Crystal & Space group & Theory & Reflectance (550 nm) [%] \\
\hline
tetragonal SrNi2Ge & No. 129 & ML-DFT (r2SCAN) & 51.7 \\
orthorhombic Ca4Pd3Ag & No. 25 & ML-DFT (r2SCAN) & 55.8 \\
Co2PtBe & Fm-3m & ML-DFT (r2SCAN) & 63.3 \\
tetragonal NbRh4Zn2Ga & No. 123 & ML-DFT (r2SCAN) & 53.0 \\